Surrogate-model predictions for known or invented materials (not simulated directly).

Co2Si on Si(001) was studied in ML-r²SCAN with HSE06 band edges (remark: this method failed a lab check), where its n-type barrier height equals 0.59 eV.
Within ML-r²SCAN with HSE06 band edges, NbPt₂/GaSb(110) (remark: this method failed a lab check) is found to have an n-type barrier height of 0.36 eV.